compound & method & interfacial distance [angstrom] \\
\hline
CoSi$_2$(110)–Nb(110) interface & ML-r2SCAN+rVV10 & 2.1 \\
β-gallia-structured Ga$_2$O$_3$(100)–Ca(111) interface & ML-r2SCAN+rVV10 & 1.5 \\